Machine-learning estimates, not calculations

ML-estimated HSE06 predicts that a complex of P on the Si site and S substituting for C in 3C-SiC has a binding energy (positive if they attract) (P_Si(+1) + S_C(+2) + e⁻ → P_Si–S_C(+2)) of -0.81 eV. estimated HSE06 predicts that Sr at a Si site beside Si substituting for N in beta-Si3N4 (P63/m) has an energy gain upon Si_N(-1) + Sr_Si(-2) → Si_N–Sr_Si(-3) of -0.63 eV. estimated HSE06 predicts that beryllium on the boron site paired with magnesium on the boron site in cubic BAs has a binding energy for all-neutral constituents of 0.18 eV. estimated HSE06 gives a single Sn atom replacing Hf directly beside Re at a site normally held by Hf in HfO2 (Pca21) a pair binding energy (Re_Hf(-4) + Sn_Hf(-2) → Re_Hf–Sn_Hf(-6)) of -0.78 eV. ML-HSE06 gives the Al_Ga-Re_Ga pair in wurtzite GaN a binding energy for E_F pinned at the conduction band's bottom of 0.02 eV. ML-estimated HSE06 predicts that the Be_Y-Li_i complex in bixbyite Y2O3 has a binding energy (positive if they attract) (Be_Y(-1) + Li_i(+1) → Be_Y–Li_i(0)) of 1.08 eV. estimated HSE06 gives substitutional Al on the Zn sublattice next to Nb at a Zn site in wurtzite ZnO (P63mc) a charge-conserving binding energy for Al_Zn(+1) + Nb_Zn(+1) → Al_Zn–Nb_Zn(+2) of -0.5 eV. surrogate HSE06 gives substitutional Be on the In site immediately neighbouring the N-on-O substitution in bixbyite In2O3 a defect-pair binding energy for Be_In(-1) + N_O(+3) → Be_In–N_O(+2) of 2.83 eV. ML-HSE06 predicts that the 1NN complex of Ti occupying one Ga site with Ta on the Ga sublattice in β-Ga2O3 has a neutral-state association energy of 0.08 eV. ML-estimated HSE06 predicts that the first-neighbour pair formed by an interstitial Cr atom and Fe at an interstitial site in Si-I has a binding energy for E_F pinned at the valence band's top of 0.14 eV. ML-predicted HSE06 gives a S_O substitution next to an extra, interstitial nitrogen atom in wurtzite BeO (P63mc) a reaction energy gain for S_O(0) + N_i(+1) → S_O–N_i(+1) of 1.27 eV. ML-estimated HSE06 predicts that a nearest-neighbor pair of titanium at a germanium site and substitutional titanium on the germanium sublattice in quartz-type GeO2 has a binding energy of the complex formed via Ti_Ge(0) + Ti_Ge(0) → Ti_Ge–Ti_Ge(0) of 0.04 eV.